Estimates, from a fitted model

For each compound: ML-estimated band gap [eV]; ML-estimated thermal conductivity κ [W/mK]; ML-estimated bulk modulus K [GPa]; ML-estimated ΔH_f [eV per atom]
Cu0.7Tl0.3Pt2S3 0.70 4.01 100 -0.40
Ba3Sn2TiO9 3.6 3.99 160 -2.87
Ba4InAg0.97Cu0.03Se6 2.3 0.60 42 -1.69
Rb2HgGe3Se8 2.1 0.51 19 -0.63
In4Zn7Se13 2.0 2.67 43 -0.76
TlCaBr3O6 3.2 0.94 29 -0.84
HfBr4 4.0 0.90 12 -1.58
RbLa2Si2Ag5Se10 1.8 0.357 44 -0.92
TlIn2AuSe4 1.3 0.495 32 -0.47
Cs6Rb3V4Ag3S16 1.8 0.60 18 -1.12
Na4LiReN4 2.4 3.04 47 -0.46
NdIMoS0.16O7.84 3.5 1.33 51 -1.94
Ag0.94Tl0.06BiSCl2 1.7 0.373 40 -0.68
In1.8As0.2O3 3.6 3.95 160 -1.85
Cu0.98Cd0.02BiSO (No. 129) 1.1 0.92 90 -0.75
SnGe2S4 (No. 227) 1.7 1.04 25 -0.44
HoBrO (No. 129) 5.6 3.37 47 -3.29
RbNbS2O7 3.8 1.62 24 -1.98
P42/mmc Zn0.05Pd0.95O 0.8 14.3 190 -0.66
Cd0.97Fe0.03O 2.4 6.1 150 -1.33
K2Nb15O32 0.60 2.16 160 -2.78
Ag3NbS4 2.4 1.10 26 -0.52
CuIn0.5Al0.5S2 2.3 2.81 80 -0.82
CsSnBaO3F 4.1 1.46 64 -2.59
Mn1.2Sr2.8Ta2O9 3.0 2.15 150 -3.16
Mg0.004Si0.068Sn0.012Ge0.916 0.72 8.9 74 -0.01
Al1.81Fe0.19O3 4.2 10.8 230 -3.29
Cs2NaYI5.7Br0.3 3.9 0.413 13 -1.73
Mg5MnTe6 2.8 2.41 38 -0.96
LiCu3PS4 2.6 1.34 69 -0.56
CoO2.4S1.6 3.1 4.23 69 -1.15
YbBiP2O8 3.5 2.72 90 -2.70